Rough figures, taken from calculations and perturbed at random

At the approximate HSE06 hybrid DFT level, the Sr(Hf)–Ti(Hf) center in ferroelectric orthorhombic hafnium dioxide shows a binding energy (positive if they attract) (Sr_Hf(-2) + Ti_Hf(0) → Sr_Hf–Ti_Hf(-2)) of 0.55 eV.

At the approximate HSE06 hybrid DFT level, the B(Si)–Ge(Si) center in alpha-quartz silicon dioxide (P3₂21, trigonal) shows a binding energy (positive if they attract) (between neutral defects) of 0.08 eV.

According to approximate HSE06 hybrid DFT, La on Zr's site next to Si on Zr's site in monoclinic ZrO2 (P21/c) has a binding energy (positive if they attract) (La_Zr(-1) + Si_Zr(0) → La_Zr–Si_Zr(-1)) of 0.68 eV.

According to approximate HSE06 hybrid DFT, Al on Si's site next to vanadium (V, which isn't a vacancy) on Si's site in 4H-SiC (P63mc) has a binding energy (positive if they attract) (Al_Si(-1) + vanadium_Si(-1) → Al_Si–vanadium_Si(-2)) of 0.08 eV.